Estimates for ideal, clean interfaces

Crystal; Functional; Remark; Work of separation [J/m^2]
rock-salt InTe(111)/fcc Au(100); estimated r2SCAN+rVV10; -; 1.7
P-4m2 HgCdTe2(001) [zincblende (100)] on Pm-3m KHgF3(100); estimated r2SCAN+rVV10; -; 0.7
fcc Au(111)/α-CdP₂(010); estimated r2SCAN+rVV10; this method failed a lab check: work of separation; 1
P-4m2 InGaP2(112) [zincblende (110)] on R-3 CaSnO3(10-14); estimated r2SCAN+rVV10; -; 1.4
P63/mmc Os(0001) on P-3m1 Mg3Sb2(0001); estimated r2SCAN+rVV10; this method failed a lab check: work of separation; 1.8
Fm-3m Fe3Al(100) on Pbca PdS2(001); estimated r2SCAN+rVV10; this method failed a lab check: work of separation; 2.9
cubic Cu₃Au(100)/orthorhombic Zr₃AlN(021); estimated r2SCAN+rVV10; -; 3.8
I4/m Hf5Te4(110) on R-3c NdAlO3(01-12); estimated r2SCAN+rVV10; this method failed a lab check: work of separation; 1.1
cubic BaNbO₃(100)/defect chalcopyrite ZnIn₂Te₄(100); estimated r2SCAN+rVV10; this method failed a lab check: work of separation; 0.9
Pd(111) on top of B-ended aluminium diboride-type TiB₂(0001); estimated r2SCAN+rVV10; this method has passed no lab check, and failed one on pairs that react; 4.5
WC-type MoP(101̄1)/delafossite PtCoO₂(011̄2); estimated r2SCAN+rVV10; -; 2.6
tetragonal SnF₄(001)/orthorhombic AgCuS(110); estimated r2SCAN+rVV10; -; 0.5